Neural-network predictions for real and hypothetical materials:

Hf1 Lu2 Mg1 O6 (P2_1/c), (10-2) surface, from the bulk band edges
functional: ML-HSE06 hybrid DFT
ionisation energy: 6.90 eV

β-YSF (10-10)/cubic GaAs (110) heterojunction
functional: ML-r2SCAN+rVV10 with HSE06 band edges
valence band step from GaAs to YSF: -2.06 eV

non-crystalline Sb0.34Te0.23Ge0.19As0.18Se0.06
functional: ML-r2SCAN+D3
remark: a learned potential made the glass
energy of formation (E_form): 0.04 eV per atom

F3 Fe1 Fr1 (Pm-3m), (110) surface, from the bulk band edges
functional: ML-HSE06 hybrid DFT
ionisation energy: 5.56 eV

Al0.4375Ga0.5625As0.4375P0.5625–Hg0.1875Zn0.1875Mg0.625S heterointerface, pseudomorphic on GaAs(001)
functional: ML-HSE06 + spin-orbit coupling
remark: this method failed a lab check
conduction band step from Al0.4375Ga0.5625As0.4375P0.5625 to Hg0.1875Zn0.1875Mg0.625S: -0.35 eV

Ni1 O4 Pd1 Zn1 (P4_122), F_O
functional: ML-HSE06 hybrid DFT
remark: further charges may be stable
(1+/0) CTL above the VBM: 1.48 eV

BaZr0.5Ti0.5O3–La0.5Y0.5LuO3 heterointerface, pseudomorphic on La0.5Y0.5ScO3(001)
functional: an ML model of a dielectric-dependent hybrid + spin-orbit coupling
remark: this method failed a lab check
valence band step from La0.5Y0.5LuO3 to BaZr0.5Ti0.5O3: -0.59 eV

Al2 C1 Ta4 (Pmma)
functional: ML-r2SCAN meta-GGA
formation energy from the elements: -0.40 eV per atom